Output of a DFT surrogate for known or invented materials (not first-principles results).

Within ML-r2SCAN+rVV10, NaLiTe [No. 62] is found to have a valence-band hole effective mass of 0.8 m0.

SrHfO3/KNbO3 on KTa0.75Nb0.25O3(001) was studied in an ML model of a dielectric-dependent hybrid+SOC (remark: this method failed a lab check), where its CBO (second layer − the first layer) equals -3.0 eV.

Within ML-DFT-r2SCAN, the (10-17) surface of Li2AlB2 [No. 166] is found to have a surface energy per unit area of 0.8 J m-2.

Within ML-r2SCAN+rVV10, glassy Hf-Ge-O (cation ratio Hf:Ge = 94:6) (remark: a learned potential made the glass) is found to have a Young's modulus of 147 GPa.

Y2RuSn [No. 123] was studied in ML-DFT-r2SCAN, where its ΔEf equals -0.6 eV/atom.

Within ML-r2SCAN with HSE06 band edges, Zr2Ni/gallium nitride (000-1) (remark: this method failed a lab check) is found to have an electron injection barrier of 0.5 eV.

the interface of β-Al0.5In0.25Ga1.25O3 with β-Ga1.5In0.5O3 on a (001) β-Ga2O3 substrate was studied in an ML model of a dielectric-dependent hybrid+SOC (remark: this method failed a lab check), where its CBO (second layer − the first layer) equals -0.5 eV.

Within ML-r2SCAN+rVV10, PoP3Ir2Cl6 [No. 1] (remark: without LO-TO splitting) is found to have an ω_max(Γ) of 544 cm^-1.

A carbon dopant on a nitrogen site (C(N)) in Zn2SnSiN4 [No. 31] was studied in ML-DD-RSH-CAM (remark: further charges may be stable), where its ε(0/-1) − Ev equals 1.7 eV.

Within ML-DFT-r2SCAN, CaGaC3 [No. 194] is found to have a shear modulus G of 72 GPa.

Within ML-r2SCANh, Ba5Mg2Hg3O10 [No. 2] is found to have an electronic part of the relative permittivity (εel) of 3.8.

Within ML-RPBE, the (001) surface of V7SnRu2W2 [No. 123] is found to have a DFT (RPBE) adsorption energy for C* of 0.7 eV.

Within ML-r2SCAN with HSE06 band edges, titanium/c-BN(110) (remark: this method failed a lab check) is found to have an electron injection barrier of 3.5 eV.

La3AlCrS7 [No. 4] was studied in ML-DFT-r2SCAN, where its predicted E_gap equals 0.8 eV.

Within ML-r2SCAN+rVV10, Hf5Pt2Cu3Ag3Ga2 [R3m] is found to have a shear modulus G of 50 GPa.

Hf2AlGeN5 [No. 31] was studied in ML-DFT-r2SCAN, where its shear modulus G equals 110 GPa.